Estimates, from a fitted model

# ML-estimated band gap [electron-volts]
NiHfS3 0.9
Ir2Se3 0.9
TiSiTe4 0.47
CsTe2SbS6 1.9
Sr2CaWO5.92N0.08 3.4
Ge0.96Si0.04V4O8 0.9
K0.03Ag0.97BiSe2 0.42
Ba2Cu7P6O24 2.6
Ag0.9Li0.1Zn2AlS4 3.3
Sm1.9La0.1CO4 4.8
Rb2Pd0.3Pt0.7I6 1.2
ordered KSe0.5S1.5 2.3
CuIn3P2S2 1.1
Al3N4O12Pr 4.4
Na3Cr(VO4)2 2.1
Li2CoSi3S8 2.6